| Compound | Symmetry | System | Functional | Remark | Result |
|---|---|---|---|---|---|
| Ta-Sc-Mg compound TaSc9Mg2 | P4/mmm, no. 123 | - | ML-r2SCAN meta-GGA | - | Re εr at 633 nm wavelength -5.0 |
| Sr-Rh-Mg compound Sr2Rh3Mg | R-3m, no. 166 | - | ML-r2SCAN meta-GGA | - | crystallographic density Dx 6.96 g/cm³ |
| Ge2Se5 | P-1 | - | ML-r2SCAN+rVV10 | - | Debye temperature θD 155 K |
| LaRhGa | P-6m2 | - | ML-r2SCAN meta-GGA | - | optical dielectric constant (imaginary part, 633 nm) 17.4 |
| CdMg2Al6O12 (cadmium magnesium aluminum oxide) | P-6, no. 174 | - | ML-r2SCAN meta-GGA | - | r2SCAN Eg w/o SOC 3.75 eV |
| Mn2Si2NiPt3O12 | P2_1, no. 4 | at 300 K | ML-r2SCAN+U | - | ω at 50% κph accumulation 56.0 cm-1 |
| Se17H18O2 | P2_1, no. 4 | - | ML-r2SCAN+rVV10 shifted to the HSE06 gap | - | energy at which direct absorption first reaches 1 per micrometre 2.63 eV |
| Sr5MgNb4O16 | R3 | - | ML-r2SCAN meta-GGA | - | A^U 0.242 |
| Tm-Mg-Ga compound TmMgGa | P-62m, no. 189 | - | ML-r2SCAN+rVV10 | 4f moments left out | magnetic moment per atom 0.000 μB/atom |
| Ni-Rh-Sn compound NiRhSn2 | Pnma, no. 62 | - | ML-r2SCAN meta-GGA | - | absorptive part of the interband relative permittivity at 3 eV 12.8 |
| La-Zn-Ga compound La2Zn2Ga | Cmmm, no. 65 | - | ML-r2SCAN meta-GGA | - | worst-axis resistivity scaling figure of merit ρ0 × λ 17.3 ×10⁻¹⁶ Ω m² |
| Ca2ZrCoSnAu | P-42m | - | ML-r2SCAN meta-GGA | - | width of the hyperbolic region 0.000 eV |
| chalcopyrite AgGaTe2 (110) on tetragonal AlInAs2 (100) [zincblende (110)] | - | - | ML-r2SCAN+rVV10 | - | shortest distance across the interface 2.45 angstrom |
| Pb(AsF6)2 | P-1, no. 2 | - | ML-r2SCAN+rVV10 shifted to the HSE06 gap | - | energy at which direct absorption first reaches 1 per micrometre 7.33 eV |
| a-Te-In-Ge-Se (11 at.% In, 9 at.% Ge and 4 at.% Se, balance Te) | - | - | ML-r2SCAN+rVV10 | a learned potential made the glass | bond length averaged over all bonds 2.791 angstrom |
| BaMo2O7 | Cc | - | ML-r2SCAN shifted to the HSE06 gap | - | energy at which direct absorption first reaches 10 per micrometre 4.73 eV |
| Ba2WO5 | Pna21 | neutral O vacancy, O-rich | ML-r2SCAN meta-GGA | - | unrelaxed E_form 5.8 eV |
| Dy3Ga3C2O5 | P63/mmc | - | ML-r2SCAN meta-GGA | - | electron effective mass in the ab plane 0.34 m₀ |
| Ba3In2P4 (barium indium phosphide) | Pnma, no. 62 | - | ML-r2SCAN+rVV10 and r2SCAN | - | max. polar LO freq. 320 cm-1 |
| Ni2GeP | Pbca, no. 61 | - | ML-r2SCAN meta-GGA | - | A^U 0.35 |
| Nb-Sc-Zn compound NbSc2Zn | I4/mmm, no. 139 | - | ML-r2SCAN meta-GGA | - | longitudinal acoustic velocity 5.24 km/s |
| ScTaO4 (scandium tantalum oxide) | C2/m, no. 12 | - | ML-r2SCAN meta-GGA | - | DOS effective mass md* of the conduction band 1.51 m₀ |
| PHCl6 | P-1 | - | ML-r2SCAN+rVV10 shifted to the HSE06 gap | - | energy at which direct absorption first reaches 1 per micrometre 4.56 eV |
| GdScMg4 | F-43m | - | ML-r2SCAN meta-GGA | - | absolute value of the spin polarization at EF 4.0 % |